Machine-learning estimates, not calculations

ML-predicted r²SCAN+rVV10 run on NbP(001) [I41md]/NbSi2(10-10) [P6222] interface finished: work of separation per unit area = 4.26 J/m²
ML-predicted r²SCAN+rVV10 run on CsAgO(101) [I4/m]/WSe2(0001) [P63/mmc] interface finished: work of separation per unit area = 0.21 J/m²
ML-predicted r²SCAN+rVV10 run on ZrS(001) [P4/nmm]/TiW(100) [Fd-3m] [bcc (100)] interface finished: work of separation per unit area = 2.28 J/m²
ML-predicted r²SCAN+rVV10 run on Lu(0001) [P63/mmc]/BaNbO3(111) [Pm-3m] interface finished: work of separation per unit area = 2.77 J/m²
ML-predicted r²SCAN+rVV10 run on TiRe(110) [Pm-3m]/Ta5Si3(110) [I4/mcm] interface finished: work of separation per unit area = 5.27 J/m²
ML-predicted r²SCAN+rVV10 run on Sr2TiO4(110) [I4/mmm]/SrZn2P2(10-11) [P-3m1] interface finished: work of separation per unit area = 0.65 J/m²
ML-predicted r²SCAN+rVV10 run on Fm-3m Co2FeAl(111) on Fd-3m ZnFe2O4(111) (remark: this method failed a lab check: work of separation) finished: work of separation per unit area = 1.49 J/m²
ML-predicted r²SCAN+rVV10 run on Fm-3m HfB12(111) on P63/mmc Ti3AlC2(0001) finished: work of separation per unit area = 8.19 J/m²
ML-predicted r²SCAN+rVV10 run on W2C(101) [Pbcn]/Sm(0001) [P63/mmc] interface finished: work of separation per unit area = 3.89 J/m²
ML-predicted r²SCAN+rVV10 run on P-4m2 AlGaAs2(001) [zincblende (100)] on Pnma Sb2Se3(100) finished: work of separation per unit area = 0.41 J/m²
ML-predicted r²SCAN+rVV10 run on Ir(110) [Fm-3m]/ErSb(100) [Fm-3m] interface finished: work of separation per unit area = 3.2 J/m²
ML-predicted r²SCAN+rVV10 run on LiPd(0001) [P-6m2]/SrMg(111) [Pm-3m] interface finished: work of separation per unit area = 2.66 J/m²